ML estimates for known or invented materials

## non-crystalline Si₀.₅₃Y₀.₄₇O₀.₉₂N₀.₅₆
ML-r²SCAN+rVV10 results
remark: a learned potential made the glass
formation energy per atom: -2.7 eV/atom

## amorphous Fe74B18Ta8
ML-DFT-r2SCAN results
remark: a learned potential made the glass
formation energy per atom: 0.0 eV/atom

## non-crystalline In₂₇As₂₇Se₄₆ (at.%)
ML-r²SCAN+rVV10 results
remark: a learned potential made the glass
formation energy per atom: -0.3 eV/atom

## non-crystalline (ZnO)₀.₇₁₁(B₂O₃)₀.₁₁₁(SiO₂)₀.₁₂₂(GeO₂)₀.₀₅₆
ML-r²SCAN+rVV10 results
remark: a learned potential made the glass
formation energy per atom: -2.0 eV/atom

## a-Ni₅₀Ba₃₃Mo₁₇ (at.%)
ML-DFT-r2SCAN results
remark: a learned potential made the glass
formation energy per atom: 0.0 eV/atom

## a-Fe₇₉Nb₅Ge₇B₉ (at.%)
ML-DFT-r2SCAN results
remark: a learned potential made the glass
formation energy per atom: 0.1 eV/atom

## non-crystalline (Al₂O₃)₀.₂₆₆(SrO)₀.₃₁₆(TiO₂)₀.₂₆₆(HfO₂)₀.₁₅₂
ML-r²SCAN+rVV10 results
remark: a learned potential made the glass
formation energy per atom: -3.4 eV/atom

## a-Fe₆₈La₁₃B₁₉ (at.%)
ML-DFT-r2SCAN results
remark: a learned potential made the glass
formation energy per atom: 0.1 eV/atom

## non-crystalline Ga₃Ge₃₁Te₆₆ (at.%)
ML-r²SCAN+rVV10 results
remark: a learned potential made the glass
formation energy per atom: 0.0 eV/atom

## non-crystalline (MgO)₀.₆₄₉(Ga₂O₃)₀.₂₃₆(In₂O₃)₀.₁₁₅
ML-r²SCAN+rVV10 results
remark: a learned potential made the glass
formation energy per atom: -2.3 eV/atom

## amorphous Fe36W30H34 at 2.482 g/cm³
ML-r²SCAN+rVV10 results
remark: a learned potential made the glass
formation energy per atom: 0.4 eV/atom

## non-crystalline Ga₀.₈₃Sc₀.₁₇O₁.₀₂N₀.₃₂
ML-r²SCAN+rVV10 results
remark: a learned potential made the glass
formation energy per atom: -1.9 eV/atom

## non-crystalline (Ta₂O₅)₀.₃₆(P₂O₅)₀.₃₄(La₂O₃)₀.₁₆(Bi₂O₃)₀.₁₄
ML-r²SCAN+rVV10 results
remark: a learned potential made the glass
formation energy per atom: -2.8 eV/atom

## non-crystalline (Ta₂O₅)₀.₄₆(WO₃)₀.₂₁₉(ZnO)₀.₂₀₄(ZrO₂)₀.₁₁₇
ML-r²SCAN+rVV10 results
remark: a learned potential made the glass
formation energy per atom: -2.8 eV/atom

## non-crystalline Si₀.₈₅Sr₀.₁₅O₀.₇₈N₀.₇₂
ML-r²SCAN+rVV10 results
remark: a learned potential made the glass
formation energy per atom: -2.1 eV/atom

## amorphous Sc82Al11Ta7 oxynitride with 28% N
ML-r²SCAN+rVV10 results
remark: a learned potential made the glass
formation energy per atom: -3.1 eV/atom

## non-crystalline Ge₄₉Te₁₆S₃₅ (at.%)
ML-r²SCAN+rVV10 results
remark: a learned potential made the glass
formation energy per atom: -0.1 eV/atom

## amorphous Si53Ca38Ba9 oxynitride with 46% N
ML-r²SCAN+rVV10 results
remark: a learned potential made the glass
formation energy per atom: -2.3 eV/atom

## amorphous Al27Se47S26
ML-r²SCAN+rVV10 results
remark: a learned potential made the glass
formation energy per atom: -0.6 eV/atom

## non-crystalline Si₀.₄₉Y₀.₃₄Nb₀.₁₇O₁.₃₅N₀.₃₈
ML-r²SCAN+rVV10 results
remark: a learned potential made the glass
formation energy per atom: -2.8 eV/atom

## non-crystalline Ga₂₁Te₄₄S₃₅ (at.%)
ML-r²SCAN+rVV10 results
remark: a learned potential made the glass
formation energy per atom: -0.3 eV/atom

## non-crystalline In₂₂Ge₃₇Se₄₁ (at.%)
ML-r²SCAN+rVV10 results
remark: a learned potential made the glass
formation energy per atom: -0.2 eV/atom

## non-crystalline (GeO₂)₀.₇(TeO₂)₀.₃
ML-r²SCAN+rVV10 results
remark: a learned potential made the glass
formation energy per atom: -1.5 eV/atom

## a-Co₅₂W₂₅B₂₃ (at.%)
ML-DFT-r2SCAN results
remark: a learned potential made the glass
formation energy per atom: 0.1 eV/atom

## non-crystalline Si₁₈Te₅₃Se₂₉ (at.%)
ML-r²SCAN+rVV10 results
remark: a learned potential made the glass
formation energy per atom: -0.1 eV/atom

## non-crystalline (BaO)₀.₇(TiO₂)₀.₃
ML-r²SCAN+rVV10 results
remark: a learned potential made the glass
formation energy per atom: -3.2 eV/atom

## a-Hf₇₄Cr₁₃B₁₃ (at.%)
ML-DFT-r2SCAN results
remark: a learned potential made the glass
formation energy per atom: 0.0 eV/atom

## non-crystalline Nb₅₃N₄₇ (at.%)
ML-DFT-r2SCAN results
remark: a learned potential made the glass
formation energy per atom: -0.9 eV/atom

## non-crystalline Zr₆₀Si₁₂S₂₈ (at.%)
ML-r²SCAN+rVV10 results
remark: a learned potential made the glass
formation energy per atom: -1.1 eV/atom

## non-crystalline Zr₄₇P₅₃ (at.%)
ML-DFT-r2SCAN results
remark: a learned potential made the glass
formation energy per atom: -1.1 eV/atom

## non-crystalline (SiO₂)₀.₄₅₇(ZrO₂)₀.₃₀₉(Al₂O₃)₀.₁₂₃(Nb₂O₅)₀.₁₁₁
ML-r²SCAN+rVV10 results
remark: a learned potential made the glass
formation energy per atom: -3.1 eV/atom

## amorphous Mo44Si35Al21 oxide
ML-r²SCAN+rVV10 results
remark: a learned potential made the glass
formation energy per atom: -2.7 eV/atom